These calculated values have been blurred a little, so none is exact

Compound; Space group; Case; Theory; Remark; Result
HfO2; -; S on interstitial sites carrying total charge -2, monoclinic; approximate HSE06; "r2SCAN's barrier changed by +0.62 eV from the smaller supercell to the larger, so it may not be converged in the cell's size; The r2SCAN search in 240 sites also met a path whose top is at only about 1.2 eV"; energy barrier for diffusion (excluding formation) (within the (1 0 0) plane) 2.04 eV
zircon, ZrSiO4; -; Au(i) with charge +1; approximate r2SCAN; -; migration enthalpy (along [0 0 1]) 0.07 eV
GaP; -; F on interstitial sites [-1], zinc-blende; approximate r2SCAN; -; kinetic barrier to long-range diffusion (in all three dimensions) 1.03 eV
SiGe; -; Hf interstitial, q = 0, ordered zinc-blende, unpaired electrons: 2; approximate HSE06; If the spin changes on the way, to 0 unpaired electrons, the barrier in HSE06 could be as low as 1.75 eV; migration barrier (in all three dimensions) 2.05 eV
C; Fd-3m; interstitial Ga diffusion, diamond-cubic, charge +1; approximate r2SCAN; -; long-range migration barrier (along [0 1 1]) 3.85 eV
zinc-blende ZnTe; -; Be_Zn-V_Zn pair with charge -2; approximate HSE06; -; kinetic barrier to long-range diffusion (in all three dimensions) 1.57 eV